WMoMg2O8 (P4/mbm, No. 127) by ML-r2SCAN meta-GGA → electronic permittivity 4.86
PtMgF6 (R-3, No. 148) by ML-r2SCAN meta-GGA → electronic permittivity 2.57
GeSb2S4 (C222_1, No. 20) by ML-r2SCAN and r2SCAN+rVV10 → electronic permittivity 11.0
C21H36O8 (P1) by ML-HSE06 hybrid DFT → electronic permittivity 2.32
AgP15 (P-1) by ML-r2SCAN meta-GGA → electronic permittivity 10.0
Ga7Y2La5O21 (Cmc2_1, No. 36) by ML-r2SCAN meta-GGA → electronic permittivity by r2SCAN 4.01
Na2Mn(PO4)2·2H2O (P2_1/c, No. 14) by ML-r2SCAN+U and HSE06 → electronic permittivity 2.44
Np2CaK3P2O12 (C2, No. 5) by ML-HSE06 hybrid DFT → electronic permittivity 3.08